Machine-learning estimates, not calculations

Calculations on the first-neighbour pair formed by a single W atom replacing Zr and a single Sn atom replacing Zr in monoclinic ZrO2 (P21/c) with surrogate HSE06 yield a complex binding energy with E_F at the host's own trapped hole's level of 0.11 eV. Calculations on a nearest-neighbor pair of P on the Ge site and In in place of one Si atom in zinc-blende SiGe (F-43m) (an ordered alloy) with ML-estimated HSE06 yield a Fermi-level-dependent binding energy at the conduction band's bottom of 0.78 eV. Calculations on Ti at a site normally held by Ge in the first coordination shell of a single Ti atom replacing Ge in alpha-quartz GeO2 (P3121) with ML-predicted HSE06 yield a binding energy with the Fermi level at mid-gap of 0.04 eV. Calculations on interstitial Be beside Ge substituting for Ga in zinc-blende GaP (F-43m) with ML-estimated HSE06 yield a binding energy (positive if they attract) (Fermi level at the conduction band's bottom) of 0.28 eV. With ML-estimated HSE06, we obtain for interstitial K next to interstitial N in antiferrodistortive SrTiO3 a fixed-charge binding energy (q = 0) of 0.19 eV. With ML-estimated HSE06, we obtain for F on As's site next to O on As's site in cubic GaAs a fixed-charge binding energy (q = -1) of 0.91 eV. Calculations on the Cd_Hf-V_Hf pair in monoclinic HfO2 (P21/c) with ML-estimated HSE06 yield an association energy for Cd_Hf(-2) + v_Hf(-2) → Cd_Hf–v_Hf(-4) of -0.14 eV. Calculations on the first-neighbour pair formed by an interstitial K atom and the Na_i defect in silicon with ML-estimated HSE06 yield a binding energy (attraction positive) for K_i(+1) + Na_i(+1) + e⁻ → K_i–Na_i(+1) of -0.25 eV. With ML-predicted HSE06, we obtain for a nearest-neighbor pair of hafnium at a lanthanum site and a C_O substitution in hexagonal La2O3 (P-3m1) an energy released by the reaction C_O(+6) + Hf_La(+1) → C_O–Hf_La(+7) of 0.24 eV. With ML-predicted HSE06, we obtain for the Ag_Si-Bi_C complex in 4H-SiC a complex binding energy with E_F at the conduction band's bottom of 1.15 eV. Calculations on a complex of Bi on the Ge site and Zn on the Ge site in germanium with ML-estimated HSE06 yield a binding energy for E_F pinned at the conduction band's bottom of 0.8 eV. Calculations on the Be_Si-F_O complex in α-quartz SiO2 with ML-estimated HSE06 yield a pair binding energy (Be_Si(-2) + F_O(+1) → Be_Si–F_O(-1)) of 4.44 eV. Calculations on the Ge_Mo-C_i pair in bulk 2H-MoS2 with ML-HSE06 yield a pair binding energy (Ge_Mo(-1) + C_i(+1) → Ge_Mo–C_i(0)) of 2.4 eV. With ML-estimated HSE06, we obtain for interstitial N adjacent to the Ca-on-Ga substitution in wurtzite GaN a neutral binding energy of 2.41 eV. With estimated HSE06, we obtain for In in place of one Si atom next to Nb substituting for Si in beta-Si3N4 (P63/m) a binding energy of the complex formed via In_Si(-1) + Nb_Si(-1) → In_Si–Nb_Si(-2) of -0.38 eV. With surrogate DFT-HSE06, we obtain for a substitutional vanadium impurity complexed with a C vacancy in diamond (C) an association energy (vanadium<sub>C</sub><sup>+</sup> + V<sub>C</sub><sup>0</sup> ⇌ (vanadium<sub>C</sub>-V<sub>C</sub>)<sup>+</sup>, positive means attraction) of 6.6 eV. Calculations on a nearest-neighbor pair of a Mg_B substitution and barium replacing a boron atom in cubic BN with ML-predicted HSE06 yield a stabilization energy of the pair in Ba_B(+1) + Mg_B(-1) → Ba_B–Mg_B(0) of 1.7 eV. Calculations on a K atom at an interstitial site beside La at a Cu site in Cu2O (Pn-3m) with ML-HSE06 yield a charge-conserving binding energy for La_Cu(0) + K_i(+1) → La_Cu–K_i(+1) of 0.16 eV. Calculations on substitutional Mn on the Hf site paired with one Ti atom in place of a host Hf atom at nearest-neighbour distance in hafnon (HfSiO4) with surrogate HSE06 yield a binding energy (attraction positive) for Mn_Hf(0) + Ti_Hf(0) → Mn_Hf–Ti_Hf(0) of 0.04 eV. Calculations on Ca substituting for W paired with substitutional Re on the W site at nearest-neighbour distance in 2H-WS2 (P63/mmc) with ML-predicted HSE06 yield a neutral complex dissociation energy of 1.62 eV. With ML-HSE06, we obtain for the nearest-neighbour configuration of C occupying one O site and interstitial Li in α-Al2O3 a pair binding energy at total charge 0 of 1.06 eV. With ML-HSE06, we obtain for a Li interstitial paired with a N interstitial in wurtzite AlN a neutral binding energy of 4.25 eV. Calculations on a complex of Ti on the Ga site and an Y atom occupying a Ga site in zinc-blende GaSb with ML-predicted HSE06 yield a binding energy for E_F pinned at mid-gap of 0.05 eV. With ML-estimated HSE06, we obtain for an interstitial Mn atom immediately neighbouring Be at a site normally held by Ga in beta-Ga2O3 (C2/m) a binding energy with pair and constituents neutral of 3.45 eV.